{"compound": "InSr₂SbN₄", "space_group": "Pmn2₁", "system": "cobalt-on-strontium substitution (CoSr)", "method": "ML-DD-RSH-CAM", "remark": "further charges may be stable", "(0/-1) acceptor level above the valence band [eV]": 2.38}
{"compound": "Ca₄Sb₂O", "space_group": "I4/mmm", "system": "iron-on-calcium substitution (FeCa)", "method": "ML-HSE06", "remark": "further charges may be stable", "(0/-1) acceptor level above the valence band [eV]": 1.42}
{"compound": "AgYBaTe₃", "space_group": "Cmcm", "system": "nitrogen-on-tellurium substitution (NTe)", "method": "ML-HSE06", "remark": "further charges may be stable", "(0/-1) acceptor level above the valence band [eV]": 0.00}
{"compound": "InGeS₃", "space_group": "P-31m", "system": "phosphorus-on-sulfur substitution (PS)", "method": "ML-r2SCAN with HSE06 band edges", "remark": "further charges may be stable", "(0/-1) acceptor level above the valence band [eV]": 0.91}
{"compound": "AlRb₆As₃", "space_group": "P2₁/m", "system": "molybdenum-on-aluminum substitution (MoAl)", "method": "ML-HSE06", "remark": "further charges may be stable", "(0/-1) acceptor level above the valence band [eV]": 1.26}
{"compound": "AsOF", "space_group": "Pnma", "system": "antisite fluorine on the oxygen sublattice (FO)", "method": "ML-r2SCAN+rVV10 with HSE06 band edges", "remark": "further charges may be stable", "(0/-1) acceptor level above the valence band [eV]": 3.14}
{"compound": "SnCaNaK", "space_group": "F-43m", "system": "calcium monovacancy (VCa)", "method": "ML-DD-RSH-CAM", "remark": "further charges may be stable", "(0/-1) acceptor level above the valence band [eV]": 0.11}
{"compound": "Sn₂Rb₄Te₇", "space_group": "C2/c", "system": "strontium-on-rubidium substitution (SrRb)", "method": "ML-HSE06", "remark": "further charges may be stable", "(0/-1) acceptor level above the valence band [eV]": 1.47}
{"compound": "SnCa₄Te₅", "space_group": "C2/m", "system": "selenium-on-tellurium substitution (SeTe)", "method": "ML-HSE06", "remark": "further charges may be stable", "(0/-1) acceptor level above the valence band [eV]": 2.24}
{"compound": "NHS₇", "space_group": "Pnma", "system": "nitrogen monovacancy (VN)", "method": "ML-HSE06", "remark": "further charges may be stable", "(0/-1) acceptor level above the valence band [eV]": 1.74}
{"compound": "LuMoO₃F", "space_group": "P2₁/m", "system": "fluorine monovacancy (VF)", "method": "ML-DD-RSH-CAM", "remark": "further charges may be stable", "(0/-1) acceptor level above the valence band [eV]": 3.19}
{"compound": "Bi₂Te₂Se", "space_group": "R-3m", "system": "magnesium-on-bismuth substitution (MgBi)", "method": "ML-r2SCAN+rVV10 with HSE06 band edges", "remark": "further charges may be stable", "(0/-1) acceptor level above the valence band [eV]": 0.00}
{"compound": "cubic NbAgO₃", "system": "molybdenum-on-niobium substitution (MoNb)", "method": "ML-DD-RSH-CAM", "remark": "further charges may be stable", "(0/-1) acceptor level above the valence band [eV]": 2.71}
{"compound": "Cd₄Mg₂La₂Te₇Se₂", "space_group": "Imm2", "system": "cadmium monovacancy (VCd)", "method": "ML-HSE06", "remark": "further charges may be stable", "(0/-1) acceptor level above the valence band [eV]": 0.46}
{"compound": "Al₂BaP₂", "space_group": "P2₁/c", "system": "silicon-on-phosphorus substitution (SiP)", "method": "ML-HSE06", "remark": "further charges may be stable", "(0/-1) acceptor level above the valence band [eV]": 0.56}
{"compound": "In₂Ba₄Te₂Se₅", "space_group": "P4/mbm", "system": "magnesium-on-indium substitution (MgIn)", "method": "ML-DD-RSH-CAM", "remark": "further charges may be stable", "(0/-1) acceptor level above the valence band [eV]": 0.43}
{"compound": "Al₂Ca₅As₆", "space_group": "Pbam", "system": "calcium monovacancy (VCa)", "method": "ML-r2SCAN+rVV10 with HSE06 band edges", "remark": "further charges may be stable", "(0/-1) acceptor level above the valence band [eV]": 0.06}
{"compound": "TiZnBi₂O₆", "space_group": "P2", "system": "lithium-on-zinc substitution (LiZn)", "method": "ML-r2SCAN with HSE06 band edges", "remark": "further charges may be stable", "(0/-1) acceptor level above the valence band [eV]": 0.53}
{"compound": "NpBaCsO₄", "space_group": "I4mm", "system": "interstitial gallium atom (Gaᵢ)", "method": "ML-HSE06", "remark": "further charges may be stable", "(0/-1) acceptor level above the valence band [eV]": 2.74}
{"compound": "TaMg₂N₃", "space_group": "C2/m", "system": "cadmium-on-magnesium substitution (CdMg)", "method": "ML-HSE06", "remark": "further charges may be stable", "(0/-1) acceptor level above the valence band [eV]": 2.43}
{"compound": "C₂SF₆", "space_group": "P2₁/m", "system": "fluorine monovacancy (VF)", "method": "ML-DD-RSH-CAM", "remark": "further charges may be stable", "(0/-1) acceptor level above the valence band [eV]": 6.80}
{"compound": "ordered Al₀.₁₂₅Ga₀.₈₇₅N", "space_group": "Cm", "system": "nitrogen self-interstitial (Nᵢ)", "method": "ML-r2SCAN with HSE06 band edges", "remark": "further charges may be stable", "(0/-1) acceptor level above the valence band [eV]": 2.59}
{"compound": "CdCu₂SiSe₄", "space_group": "Pmn2₁", "system": "indium-on-cadmium substitution (InCd)", "method": "ML-HSE06", "remark": "further charges may be stable", "(0/-1) acceptor level above the valence band [eV]": 1.46}
{"compound": "ordered Ga₀.₇₅Al₀.₂₅P", "space_group": "I-42m", "system": "iron-on-gallium substitution (FeGa)", "method": "ML-r2SCAN with HSE06 band edges", "remark": "further charges may be stable", "(0/-1) acceptor level above the valence band [eV]": 1.03}